Output of a DFT surrogate (not calculations)

We ran ML-HSE06 + spin-orbit coupling on the junction between InP and InₓAl₁₋ₓAs (x = 0.0625), coherently strained to (001)-oriented GaAs (remark: this method failed a lab check) and found that its electron barrier from the first layer into the second is 0.3 eV. We ran ML-HSE06 + spin-orbit coupling on the junction between CdS₁₋ₓTeₓ (x = 0.625) and CdₓMg₁₋ₓTe (x = 0.5), coherently strained to (001)-oriented CdTe (remark: this method failed a lab check) and found that its electron barrier from the first layer into the second is 0.8 eV. We ran ML-HSE06 + spin-orbit coupling on the junction between GaSb and In₀.₆₂₅Al₀.₁₂₅Ga₀.₂₅As, coherently strained to (001)-oriented In₀.₇₅Al₀.₂₅As (remark: this method failed a lab check) and found that its electron barrier from the first layer into the second is -0.8 eV. We ran ML-HSE06 + spin-orbit coupling on the junction between Si₁₋ₓGeₓ (x = 0.5625) and GaAs, coherently strained to (001)-oriented In₀.₂₈Al₀.₇₂As (remark: this method failed a lab check) and found that its electron barrier from the first layer into the second is 0.2 eV. When the junction between InP₁₋ₓSbₓ (x = 0.375) and In₀.₁₈₇₅Al₀.₈₁₂₅As₀.₁₂₅Sb₀.₈₇₅, coherently strained to (110)-oriented GaSb is calculated with ML-HSE06 + spin-orbit coupling (remark: this method failed a lab check), the electron barrier from the first layer into the second is 1.0 eV. We ran ML-HSE06 + spin-orbit coupling on the junction between Al₀.₃₁₂₅Ga₀.₆₈₇₅As₀.₈₇₅P₀.₁₂₅ and Al₀.₆₂₅Ga₀.₃₇₅P₀.₇₅Sb₀.₂₅, coherently strained to (001)-oriented GaAs (remark: this method failed a lab check) and found that its electron barrier from the first layer into the second is -0.2 eV. We ran ML-HSE06 + spin-orbit coupling on the junction between GaAs₁₋ₓSbₓ (x = 0.125) and In₀.₃₇₅Al₀.₅₆₂₅Ga₀.₀₆₂₅As, coherently strained to (001)-oriented In₀.₁₂₅Ga₀.₈₇₅As (remark: this method failed a lab check) and found that its electron barrier from the first layer into the second is 0.3 eV. When the junction between InₓAl₁₋ₓAs (x = 0.125) and Si₁₋ₓGeₓ (x = 0.40625), coherently strained to (001)-oriented Si₀.₆₂₅Ge₀.₃₇₅ is calculated with ML-HSE06 + spin-orbit coupling (remark: this method failed a lab check), the electron barrier from the first layer into the second is -0.1 eV. We ran ML-HSE06 + spin-orbit coupling on InAs/AlAs0.625Sb0.375 on GaSb(001) (remark: this method failed a lab check) and found that its electron barrier from the first layer into the second is 1.0 eV. When the junction between In₀.₅₆₂₅Ga₀.₄₃₇₅As₀.₃₁₂₅P₀.₆₈₇₅ and InP, coherently strained to (001)-oriented GaAs is calculated with ML-HSE06 + spin-orbit coupling (remark: this method failed a lab check), the electron barrier from the first layer into the second is -0.1 eV. We ran ML-HSE06 + spin-orbit coupling on the junction between MgS₁₋ₓSeₓ (x = 0.8125) and Al₀.₇₅Ga₀.₂₅As₀.₆₂₅P₀.₃₇₅, coherently strained to (001)-oriented GaAs (remark: this method failed a lab check) and found that its electron barrier from the first layer into the second is -0.2 eV. We ran ML-HSE06 + spin-orbit coupling on Ge/Hg0.5Mg0.5S0.875Te0.125 on GaAs(001) (remark: this method failed a lab check) and found that its electron barrier from the first layer into the second is -0.5 eV. We ran ML-HSE06 + spin-orbit coupling on In0.1875Al0.0625Ga0.75As/GaAs0.125P0.875 on In0.5Ga0.5P(001) (remark: this method failed a lab check) and found that its electron barrier from the first layer into the second is 0.2 eV. We ran ML-HSE06 + spin-orbit coupling on the junction between ZnₓCd₁₋ₓSe (x = 0.5625) and Al₀.₇₅Ga₀.₂₅As₀.₅Sb₀.₅, coherently strained to (001)-oriented InP (remark: this method failed a lab check) and found that its electron barrier from the first layer into the second is 0.8 eV. When the junction between InP₁₋ₓSbₓ (x = 0.5) and In₀.₄₃₇₅Al₀.₅₆₂₅As₀.₁₂₅Sb₀.₈₇₅, coherently strained to (001)-oriented InAs₀.₃₇₅P₀.₆₂₅ is calculated with ML-HSE06 + spin-orbit coupling (remark: this method failed a lab check), the electron barrier from the first layer into the second is 0.7 eV. We ran ML-HSE06 + spin-orbit coupling on the junction between In₀.₁₂₅Al₀.₈₁₂₅Ga₀.₀₆₂₅As₀.₁₂₅P₀.₈₇₅ and In₀.₀₆₂₅Al₀.₆₂₅Ga₀.₃₁₂₅As, coherently strained to (110)-oriented InAs₀.₀₆₂₅P₀.₉₃₇₅ (remark: this method failed a lab check) and found that its electron barrier from the first layer into the second is 0.2 eV.